Neural-network predictions for real and hypothetical materials (not simulated directly).

- Ca4As2O(001) on top of Y2Si2O7(110): ML-r2SCAN+rVV10 (remark: this method failed a lab check) work per unit area to separate the interface into two free surfaces 0.94 J/m²
- a-AlNbO4/Si3Ge stack: ML-r2SCAN with hybrid band edges (remark: a learned potential made the glass; this method failed a lab check) E_c(AlNbO4) - E_c(Si3Ge) 0.68 eV
- interface of In0.625Ga0.375As with In0.25Al0.375Ga0.375P (substrate: GaAs(110)): ML-HSE06 + spin-orbit coupling (remark: this method failed a lab check) E_c(In0.25Al0.375Ga0.375P) - E_c(In0.625Ga0.375As) 0.61 eV
- Ni (Fm-3m), dilute Sn dopant: ML-r2SCAN meta-GGA E_sol relative to the pure solute element 0.05 eV
- a-TaON (31 at.% Ta, 51.7 at.% O and 17.2 at.% N): ML-r2SCAN+rVV10 (remark: a learned potential made the glass) gravimetric density 8.30 g/cm³
- AgMgZn2 (110) surface (Fm-3m): ML-RPBE RPBE adsorption energy of H 0.25 eV
- amorphous Sb52Al24Y24 oxynitride with 21% N: ML-r2SCAN meta-GGA (remark: a learned potential made the glass) predicted E_g including tail states 2.48 eV
- VPd2Ga9 (P4/mmm): ML-r2SCAN meta-GGA plasma frequency ω_p 4.04 eV
- a-S-Ga-Se (21 at.% Ga and 8 at.% Se, balance S): an ML model of a learned potential specific mass 2.73 g/cm³
- Cs2KMg2H7 (I4/mmm), evaluated at temperature T = 300 K: ML-r2SCAN meta-GGA lattice thermal conductivity without isotope scattering 4.4 W/(m·K)
- Ca4LaSn4Rh5 (R3m): ML-r2SCAN meta-GGA predicted bandgap energy 0.00 eV
- TiS on a CdSe(10-10) substrate: ML-r2SCAN with HSE06 band edges (remark: this method failed a lab check) E_c − E_F at the interface -0.09 eV